# Predictions of a model fitted to DFT (not calculations)

When Ta₁₃Pd₃ (space group R3̄m) is calculated with ML-DFT (r2SCAN), the estimated band gap is 0.00 eV.
When the Lu₃Mo–a-HfO₂ interface, with 4.5 interfacial O atoms per nm² is calculated with ML-DFT (r2SCAN) (remark: a learned potential made the glass; this method failed a lab check), the effective work function is 3.33 eV.
We ran ML-DFT (r2SCAN) on the (011) surface of Mg4InGa2 (space group P1) and found that its surface energy is 0.66 J/m².
We ran ML-r2SCAN+U on MnAlO₂(BO₃) (space group P1̄) and found that its hole mass is 3.19 m_e.